According to ML-r2SCAN, rhombohedral Sc3TaPd8 (space group R3m, No. 160) has an ωp of 3.16 eV.
At the ML-GW (G0W0@HSE06) level, orthorhombic Ag2BeSiSe4 (space group Pmn21, No. 31) shows an estimated E_gap of 2.51 eV.
According to ML-r²SCAN with HSE06 band edges, a Gd/O-terminated diamond(100) stack (remark: this method failed a lab check; 4f levels left out) has a Schottky barrier height for electrons of 3.78 eV.
According to ML-RPBE, tetragonal Pt4Pd3Al (114) (space group I4/mmm, No. 139) has a ΔE_S (RPBE) of -1.39 eV.